Every entry in this file is a machine-learned estimate of what the listed functional would return, not a calculated or measured result. Some random noise has been added.

If you need the interface segregation energy for a single Na interstitial at the plane of contact between Hf (hcp) and Si(110) (remark: an idealized interface), estimated r2SCAN gives -1.5 eV.
The value we adopt for the estimated r2SCAN interfacial segregation energy of an interface between SrSi and Si(110) containing a single H interstitial (remark: an idealized interface) is about -1.51 eV.
When substitutional Te on the Ge site at the interface of Er₅Si₃ on Ge(111) (remark: an idealized interface) is treated with estimated r2SCAN, the best-site segregation energy (interface minus semiconductor interior) is -4.8 eV.
According to estimated r2SCAN, the bulk-to-interface segregation energy for Te substituting for Si at the plane of contact between Mg and Si(001) (remark: an idealized interface) equals -2.0 eV.
When an interstitial O atom at the boundary between Ge(001) and a film of a-La₀.₆Al₀.₄O₁.₅ (remark: an idealized interface; a learned potential made the glass) is treated with estimated r2SCAN, the bulk-to-interface segregation energy is about -0.50 eV.
The estimated r2SCAN number for the dopant segregation energy of Al on the Ge sublattice placed at the a-TiZrO₄-on-Ge(001) interface (remark: an idealized interface; a learned potential made the glass) is -1.3 eV.
